Surrogate-model predictions

{"compound": "quartz (silicon dioxide)", "space_group": "P3221, No. 154", "system": "P_Si-S_O associate", "method": "estimated HSE", "binding energy Eb (positive if bound) for neutral pair from neutral constituents [eV]": 0.74}
{"compound": "monoclinic ZrO2", "space_group": "P21/c", "system": "B on Zr's site next to a vacancy of Zr", "method": "ML-HSE", "binding energy Eb (positive if bound) for Fermi level at the host's own trapped hole's level [eV]": 0.38}
{"compound": "α-aluminium oxide", "space_group": "R-3c, No. 167", "system": "S_O-Na_i associate", "method": "estimated HSE", "binding energy Eb (positive if bound) for S_O^{×} + Na_i^{•} -> (S_O–Na_i)^{•} [eV]": 0.2}
{"compound": "4H-carborundum", "system": "Sr_C-N_i associate", "method": "ML-HSE", "binding energy Eb (positive if bound) for Sr_C^{••} + N_i^{•} -> (Sr_C–N_i)^{•••} [eV]": 1.53}
{"compound": "monoclinic hafnium dioxide", "system": "Re_Hf-Sc_Hf associate", "method": "ML-estimated HSE", "binding energy Eb (positive if bound) for Re_Hf′′ + Sc_Hf′ -> (Re_Hf–Sc_Hf)′′′ [eV]": -0.38}
{"compound": "hafnium zirconate", "space_group": "Pc, No. 7", "system": "Fe_Hf-W_Hf associate, ordered alloy structure", "method": "ML-HSE", "binding energy Eb (positive if bound) for Fe_Hf′ + W_Hf^{••} -> (Fe_Hf–W_Hf)^{•} [eV]": 0.45}
{"compound": "wurtzite AlN", "space_group": "P63mc", "system": "Mn on Al's site next to interstitial O", "method": "ML-estimated HSE", "binding energy Eb (positive if bound) for neutral pair from neutral constituents [eV]": 0.86}
{"compound": "wurtzite GaN", "space_group": "P63mc", "system": "B on Ga's site next to Nb on Ga's site", "method": "ML-estimated HSE", "binding energy Eb (positive if bound) for B_Ga^{×} + Nb_Ga^{×} -> (B_Ga–Nb_Ga)^{×} [eV]": 0.3}